Properties predicted by machine learning for materials that may not exist (not first-principles results).

Calculations on L12 HfIr₃(111)/D03 Fe₃Si(110) with ML-r2SCAN+rVV10 yield a ΔΦ (HfIr₃ relative to Fe₃Si) of 0.12 eV.
With ML-r2SCAN+rVV10, we obtain for fcc Ag(100)/B2 ErMg(100) a ΔΦ (Ag relative to ErMg) of 1.22 eV.